Surrogate-model predictions

C on O's site next to interstitial Na in monoclinic HfO2 was studied in ML-estimated HSE06 (remark: shallow levels aren't counted), where its transition level for 0/-1 relative to the VBM equals 2.76 eV.